Machine-learning estimates for known or invented materials.

compound; symmetry; method; highest plasma frequency [eV]
La4As2Se; No. 63; ML-r2SCAN+rVV10; 2.75
MgMo2Ru3; No. 123; ML-r²SCAN; 5.69
LaHfPt8B2; No. 191; ML-r²SCAN; 5.02
La3In2Ge2; No. 71; ML-r²SCAN; 3.27
Ba2ZrRh4Sb3; No. 115; ML-r2SCAN+rVV10; 2.84
HfMnC2; No. 123; ML-r²SCAN; 3.86
LaCe2AcN4; No. 10; ML-r²SCAN; 2.76
Ag2GaSe; No. 160; ML-r²SCAN; 5.22
Sc3Au4Zn2Al2; No. 164; ML-r²SCAN; 4.28
Ba2TiTaS6; P4/mmm; ML-r2SCAN+U; 2.68
PrCo4Al8; No. 139; ML-r²SCAN; 3.38
HfV6In5; No. 71; ML-r²SCAN; 2.10
SrRhPb2; No. 47; ML-r2SCAN+rVV10; 4.84
Sr3Mg13Al3Co2Au2; No. 194; ML-r²SCAN; 2.79
Zr3RuZn; No. 12; ML-r²SCAN; 3.02
Ba2Rh4Ga3Sn; P-4m2; ML-r²SCAN; 3.94
LaAu; No. 63; ML-r²SCAN; 4.35
Sr2Co3ZnGe4; P-4m2; ML-r²SCAN; 2.84
Y2ScMgC; No. 123; ML-r²SCAN; 2.28
MgRh2Zn2Ga2; R-3m; ML-r²SCAN; 6.32
Pt5CuGe; No. 123; ML-r²SCAN; 6.07
Hf3Pd2ZnAl3; No. 189; ML-r²SCAN; 3.95
Po3B6IrRu2Pt3; No. 1; ML-r²SCAN; 3.68
WGa2; No. 12; ML-r²SCAN; 2.99